Q: What does ML-r2SCAN+rVV10 give for C3H6BrLiN2 (space group Cc)?
A: The electron effective mass m* is 3.0 m0.

Task: estimate the ML-DFT-r2SCAN result for orthorhombic Sm6Rb2Si2Se7S7 (space group Pmc21).
Answer: electron effective mass m* 0.85 m0

Q: What does ML-r2SCAN+rVV10 give for orthorhombic Cs2SeN4O5 (space group Pmna)?
A: The electron effective mass m* is 11.0 m0.

Task: estimate the ML-DFT-r2SCAN result for trigonal Ti5Na4O12 (space group P-3m1).
Answer: electron effective mass m* 2.10 m0

Q: What does ML-r2SCAN+rVV10 give for tetragonal C8H12O2 (space group P4/m)?
A: The electron effective mass m* is 2.57 m0.

Q: What does ML-r2SCAN+rVV10 give for trigonal Mo7Se20 (space group P3)?
A: The electron effective mass m* is 2.10 m0.

Q: What does ML-HSE06 with spin-orbit coupling where it matters, over all directions give for monoclinic SiS2O8 (space group Pc) (carriers: electrons)?
A: The electron effective mass m* is 0.59 m0.

Q: What does ML-r2SCAN+U give for monoclinic strontium molybdate(VI) (space group P21/c)?
A: The electron effective mass m* is 5.9 m0.

Q: What does ML-r2SCAN+rVV10 give for monoclinic BiCuAlCs3Br10 (space group P21)?
A: The electron effective mass m* is 0.89 m0.

Q: What does ML-r2SCAN+U+rVV10 give for Sn2VCl6 (space group R-3c)?
A: The electron effective mass m* is 0.79 m0.

Q: What does ML-r2SCAN+rVV10 give for monoclinic Tl4RbCs7I6Cl6 (space group C2/m)?
A: The electron effective mass m* is 0.80 m0.

Task: estimate the ML-DFT-r2SCAN result for rhombohedral RhNaSeS (space group R3m).
Answer: electron effective mass m* 0.39 m0

Task: estimate the ML-DFT-r2SCAN result for cubic Mg4K3NaF12 (space group Im-3).
Answer: electron effective mass m* 0.55 m0

Q: What does ML-r2SCAN+rVV10 give for CeBiNSe2 (space group P4/nmm)?
A: The electron effective mass m* is 0.59 m0.

Q: What does ML-r2SCAN+rVV10 give for triclinic H34C24NClO12 (space group P-1)?
A: The electron effective mass m* is 13.6 m0.

Task: estimate the ML-r2SCAN+rVV10 result for Cs2ReBr6 (space group Fm-3m).
Answer: electron effective mass m* 2.01 m0

Q: What does ML-DFT-r2SCAN give for monoclinic Ta4TiSr3O15 (space group Pc)?
A: The electron effective mass m* is 1.02 m0.

Q: What does ML-r2SCAN+rVV10 give for orthorhombic BaZr2Te2PbS10 (space group Pnnn)?
A: The electron effective mass m* is 0.84 m0.

Q: What does ML-r2SCAN+rVV10 give for monoclinic CdTl2SiTe2Se2 (space group P2/m)?
A: The electron effective mass m* is 0.39 m0.

Task: estimate the ML-r2SCAN+rVV10 result for B11H17C11N (space group P-3).
Answer: electron effective mass m* 2.76 m0

Q: What does ML-DFT-r2SCAN give for monoclinic RbLaSe2O6 (space group C2/c)?
A: The electron effective mass m* is 2.9 m0.

Q: What does ML-r2SCAN+rVV10 give for triclinic Cu2H5C3I2N3 (space group P-1)?
A: The electron effective mass m* is 2.64 m0.

Q: What does ML-DFT-r2SCAN give for monoclinic Tl5CsO8 (space group C2/m)?
A: The electron effective mass m* is 0.225 m0.

Q: What does ML-DFT-r2SCAN give for trigonal MgCa2F6 (space group P-3m1)?
A: The electron effective mass m* is 0.61 m0.